Approximate values: calculated results with some random noise added.

For a system consisting of an interstitial fluorine impurity at the film-substrate interface of Si0.5Ge0.5 on Si(001) (1.69×10¹⁴ per cm²) (remark: the alloy is an ordered stand-in), the approximate HSE E(interstitial at interface) − E(main interface site) is about -0.03 eV.
Q: What is the approximate r²SCAN highest saddle-point energy for solute jumps for Al migration by the vacancy mechanism in ZrN (Fm-3m, rock-salt, on Zr's site, paired with a vacancy of Zr) (remark: The lowest form has the vacancy as far from the guest as the definition allows, so they may repel, and be kept together only by the definition)? A: 2.34 eV.
Our approximate dielectric-dependent hybrid+SOC estimate of the valence band step from the second layer to the first layer for LaAlO3/BiAlO3 (substrate: LaAlO3(001)) is -1.20 eV.
In approximate HSE, the complex binding energy for neutral defects (> 0 is attractive) associated with the (Ca_Y–F_O) defect complex in C-type Y2O3 is 4.36 eV.
This section concerns diffusion of W-site Al via W vacancies in W, whose vacancy formation energy in approximate r²SCAN is about 3.61 eV.
In the case of Sb interstitial migration in zinc-blende ZnS (singly positive), the ΔE_m for 3D migration from approximate r²SCAN is about 0.82 eV.
In this work, the complex binding energy for neutral defects (> 0 is attractive) for F on O's site next to K on Sn's site in α-SnO (P4/nmm) at the approximate HSE level is about 1.44 eV.
Approximate r²SCAN | the (Si_Hf–O_i) defect complex in ordered Hf0.5Zr0.5O2 (Pc, an ordered alloy) | charge-state transition level (0/−2) referenced to the VBM | about 1.75 eV
The value we adopt for the approximate r²SCAN band offset shift (Ge − Si) of Pb replacing Ge or Si at the interface between Ge and the Si(110) substrate (1.59×10¹⁴ per cm²) is about -0.01 eV.
The approximate PBE0 value of the charge-state transition level (+3/+1) under the CBM for the (F_O–Si_Zn) defect complex in ZnO (remark: F_O–Si_Zn(+1) has rearranged away from the named sites; at or just beyond a band edge in HSE06) is about -0.1 eV.
We consider a vertical ZrNBr/BiITe heterostructure of monolayers, for which the approximate r²SCAN+rVV10 with HSE06 band edges conduction band step from the bottom layer to the top layer is about -0.05 eV.
If approximate HSE is used for Cl_i at the Ge/Si0.25Ge0.75(001) heterointerface (1.59×10¹⁴ per cm²) (remark: another sort of site lies lower; the alloy is an ordered stand-in), the resulting interfacial segregation energy relative to bulk Si0.25Ge0.75 is about -0.12 eV.
As for CaSi on H-terminated diamond(110) (remark: this method failed its lab check), the barrier height Φ_Bn with approximate r²SCAN with HSE06 band edges comes out at about 4.4 eV.
